Machine-learning estimates, not calculations

[ML-predicted HSE06] rhombohedral perovskite lanthanum aluminum oxide, Li_Al-Ca_Al pair: binding energy of the complex for Ca_Al⁻¹ + Li_Al⁻² ⇌ (Ca_Al-Li_Al)⁻³ (positive = bound) = -0.27 eV
[ML-predicted HSE06] zinc-blende Si₀.₅Ge₀.₅, Lu_Si-C_Si pair, ordered alloy: binding energy of the complex for C_Si⁰ + Lu_Si⁰ ⇌ (C_Si-Lu_Si)⁰ (positive = bound) = 0.51 eV
[estimated HSE06] wurtzite gallium(III) nitride in P6₃mc, Hᵢ-Y_Ga pair: binding energy of the complex for Y_Ga⁰ + Hᵢ⁺¹ ⇌ (Y_Ga-Hᵢ)⁺¹ (positive = bound) = 0.54 eV
[ML-predicted HSE06] cubic gallium(III) antimonide, Oᵢ-Nb_Ga pair: binding energy of the complex for Nb_Ga⁰ + Oᵢ⁰ ⇌ (Nb_Ga-Oᵢ)⁰ (positive = bound) = 0.22 eV
[ML-HSE06] molybdenite (molybdenum(IV) sulfide) in P6₃/mmc, Clᵢ-Vac_Mo pair: binding energy of the complex for Fermi level at the conduction band minimum (positive = bound) = 2.07 eV
[ML-estimated HSE06] hafnium dioxide in Pca2₁, Na_Hf-Cu_Hf pair: binding energy of the complex for Cu_Hf⁻¹ + Na_Hf⁻² ⇌ (Cu_Hf-Na_Hf)⁻³ (positive = bound) = 1.02 eV
[ML-HSE06] monoclinic gallia, Fe_Ga-Fe_Ga pair: binding energy of the complex for Fe_Ga⁰ + Fe_Ga⁰ ⇌ (Fe_Ga-Fe_Ga)⁰ (positive = bound) = 0.1 eV
[ML-estimated HSE06] c-indium sesquioxide, Zn_In-S_O pair: binding energy of the complex for Fermi level at the host's own trapped hole's level (positive = bound) = 2.73 eV
[ML-predicted HSE06] alpha-aluminium oxide in R3̄c, Cuᵢ-Vac_Al pair: binding energy of the complex for Vac_Al⁻³ + Cuᵢ⁺¹ ⇌ (Vac_Al-Cuᵢ)⁻² (positive = bound) = 2.81 eV
[surrogate HSE06] 2H-aluminium nitride, complex formed by a vanadium interstitial and a Re dopant on an Al site: binding energy of the complex for Fermi level in the middle of the gap (positive = bound) = 0.79 eV
[ML-predicted HSE06] zinc-blende indium(III) phosphide, Vac_P-Ga_P pair: binding energy of the complex for Ga_P⁻² + Vac_P⁺¹ ⇌ (Ga_P-Vac_P)⁻¹ (positive = bound) = 0.93 eV
[estimated HSE06] diamond cubic Si in Fd-3m, vacancy of Si next to interstitial Na: binding energy of the complex for Vac_Si⁻¹ + Naᵢ⁺¹ ⇌ (Vac_Si-Naᵢ)⁰ (positive = bound) = 1.02 eV